Machine-learning estimates, not calculations

We ran estimated r²SCAN+rVV10 on B2 LiTl(100) grown on t-HfO2(100) (remark: this method failed a lab check: work of separation) and found that its work of separation W_sep is 1.77 J m⁻².

We ran estimated r²SCAN+rVV10 on NaCl-type thorium monophosphide (100) grown on tetragonal cadmium silicon arsenide (110) (remark: this method failed a lab check: work of separation) and found that its work of separation W_sep is 1.19 J m⁻².

When P63/mmc La(0001) on Cmcm ZrSi(111) is calculated with estimated r²SCAN+rVV10, the work of separation W_sep is 2.39 J m⁻².

We ran estimated r²SCAN+rVV10 on I4/mmm Gd2BiO2(001) on R-3m LiPb(01-12) and found that its work of separation W_sep is 1.32 J m⁻².